# A fitted model's guesses for possibly hypothetical materials

* ScCu5Pt (P1): ML-r²SCAN compression modulus 153 GPa
* cubic Ba7Zn (Fm-3m, no. 225): ML-r²SCAN compression modulus 9.7 GPa